Rough figures, taken from calculations and perturbed at random

Compound; Symmetry; Case; Theory; Remark; Result
wurtzite GaN; P63mc; As on N's site next to interstitial Ga; approximate HSE06; -; association energy for (As_{N}-Gaᵢ)• formed from As_{N}× + Gaᵢ• (isolated defects minus complex) 0.76 eV
diamond cubic silicon; Fd3̄m; (Te_{Si}–Sb_{Si}) defect complex; approximate HSE06; -; association energy for (Sb_{Si}-Te_{Si})••• formed from Sb_{Si}• + Te_{Si}•• (isolated defects minus complex) -0.74 eV
wurtzite AlN; P63mc; B on Al's site next to interstitial N; approximate HSE06; -; association energy for (B_{Al}-Nᵢ)× formed from B_{Al}× + Nᵢ× (isolated defects minus complex) 1.38 eV
zircon-type hafnium silicate; -; (P_{Si}–N_{O}) defect complex; approximate HSE06; N_O–P_Si(+5) may not be converged; association energy for (N_{O}-P_{Si})••••• formed from N_{O}•••• + P_{Si}• (isolated defects minus complex) -0.71 eV
2H-tungsten disulfide; P6₃/mmc; (V_{S}–V_{S}) defect complex; approximate HSE06; -; association energy for neutral pair from neutral constituents (isolated defects minus complex) 0.46 eV
alpha-calcium fluoride; -; (Fᵢ–Na_{Ca}) defect complex; approximate HSE06; the host may rearrange around F_i(+1); association energy for (Na_{Ca}-Fᵢ)• formed from Na_{Ca}× + Fᵢ• (isolated defects minus complex) 0.58 eV
ferroelectric orthorhombic hafnium oxide; -; (Ta_{Hf}–N_{O}) defect complex; approximate HSE06; -; association energy for (N_{O}-Ta_{Hf})′ formed from N_{O}′ + Ta_{Hf}× (isolated defects minus complex) 0.11 eV
low quartz (silica); -; (Hᵢ–V_{Si}) defect complex; approximate HSE06; "v_Si–H_i(-1) may not be converged; the host may rearrange around v_Si(-2)"; association energy for (V_{Si}-Hᵢ)′ formed from V_{Si}′′ + Hᵢ• (isolated defects minus complex) 4.43 eV
HZO; Pc; (Mg_{Hf}–Al_{Zr}) defect complex, atomically ordered alloy; approximate HSE06; Al_Zr–Mg_Hf can rearrange into a lower defect; association energy for Fermi level at the conduction band minimum (isolated defects minus complex) 0.21 eV
zinc-blende gallium arsenide; F4̄3m; (V_{Ga}–C_{As}) defect complex; approximate HSE06; "C_As–v_Ga can rearrange into a lower defect; v_Ga can rearrange into a lower defect"; association energy for (C_{As}-V_{Ga})′′′ formed from C_{As}′ + V_{Ga}′′ (isolated defects minus complex) -0.87 eV
4H-silicon carbide; -; (S_{C}–S_{C}) defect complex; approximate HSE06; S_C–S_C(+4) may not be converged; association energy for (S_{C}-S_{C})•••• formed from S_{C}•• + S_{C}•• (isolated defects minus complex) -1.84 eV
cubic Y2O3; Ia-3; Al on Y's site next to N on O's site; approximate HSE06; -; association energy for (Al_{Y}-N_{O})••• formed from Al_{Y}× + N_{O}••• (isolated defects minus complex) 2.68 eV
β-gallium oxide; C2/m; (V_{Ga}–Ge_{Ga}) defect complex; approximate HSE06; v_Ga can rearrange into a lower defect; association energy for (Ge_{Ga}-V_{Ga})′′ formed from Ge_{Ga}• + V_{Ga}′′′ (isolated defects minus complex) 1.85 eV
rhombohedral lanthanum aluminate; R3̄c; (N_{O}–F_{O}) defect complex; approximate HSE06; -; association energy for Fermi level at the valence band maximum (isolated defects minus complex) -0.48 eV
α-Al2O3; R-3c; Ca on Al's site next to Hf on Al's site; approximate HSE06; -; association energy for (Ca_{Al}-Hf_{Al})′ formed from Ca_{Al}′ + Hf_{Al}× (isolated defects minus complex) -0.3 eV